The numbers that follow are not calculations or measurements: all are machine-learned estimates of what the specified method would give. Some random noise has been added.

Checked the surrogate r2SCAN segregation energy (minimum dopant energy over interface sites minus its energy within the semiconductor) for one Fe atom in an interstitial position at the interface of TiSi2 on Ge(111) (remark: an idealized interface) and got about -2.8 eV.
The binding energy (cost of moving the two defects far apart, all species neutral) obtained with surrogate HSE06 for bixbyite In2O3 containing substitutional Se on the O site and Re substituting for In as nearest neighbours is 0.6 eV.
In this work, the segregation energy (negative when the best interface site is more stable than a site inside the semiconductor) for Ni at an interstitial site at the buried interface of amorphous Sc0.9Hf0.1O1.55-covered Si(001) (remark: an idealized interface; a learned potential made the glass) at the surrogate r2SCAN level is -0.1 eV.
Going by surrogate HSE06, the pairing energy (isolated neutral defects minus neutral pair, positive if bound) for a pair of adjacent defects in germanium comprising Ta at an interstitial site and Na on the Ge sublattice should be 2.6 eV.
Q: What is the surrogate r2SCAN+rVV10 interfacial work of separation for an interface holding Mg at 9.0 atoms per nm² between TiN(001) and PtSi(111) (MnP structure) (remark: this method has passed no lab check, and failed one on pairs that react)? A: about 1.7 J/m².
[surrogate r2SCAN+rVV10] The work of separation after relaxation for Ti5Si3(10-10) (Mn5Si3 structure) covered first with an amount of Cl equivalent to 0.80 ML and then with Ag(111) (remark: this method has passed no lab check, and failed one on pairs that react) is 0.8 J/m².
Within surrogate HSE06, the defect binding energy (pair and separate parts all uncharged, positive means bound) for a single Ru adatom in the first coordination shell of an adsorbed Cr atom in monolayer WS2 comes to about 2.26 eV.
For reference, the surrogate HSE06 defect binding energy (pair and separate parts all uncharged, positive means bound) for the Ge_In substitutional defect in the first coordination shell of one N atom in place of a host O atom in bixbyite In2O3 is 2.4 eV.
Going by surrogate r2SCAN, the relaxed adhesion energy (work per area to split the interface, minimized over which surface keeps the impurity) for Ta(110) deposited over 6.0 atoms/nm² of Si on Sr-ended SrHfO3(101) (orthorhombic perovskite structure) (remark: not checked against measurements) should be 1.17 J/m2.
Surrogate HSE06 puts the pair binding strength (energy by which the neutral pair lies below its separate neutral constituents) for GaSb (F-43m) containing N at a site normally held by Sb and Ru at a site normally held by Ga as nearest neighbours at 0.5 eV.
For the SC3V cluster in germanium, the surrogate HSE06 vacancy-dopant cluster binding energy (amount by which the neutral cluster lies below all its isolated neutral parts) is 3.13 eV.
With surrogate HSE06, the defect-pair binding energy for GaP (F-43m) with the As-on-Ga substitution sitting right next to the H_P substitutional defect (remark: all defects neutral) is about 3.1 eV.
